Approximate values from a learned model for materials that may not exist (not simulated directly)

Q: What does ML-r2SCAN give for Rh5C4O [C2/m]?
A: The interband imaginary permittivity ε″ at 1.25 eV is 23.5.

Q: What does ML-HSE06 give for Mg2Pd3O8 [C2/m]?
A: The estimated direct gap Eg^dir is 2.91 eV.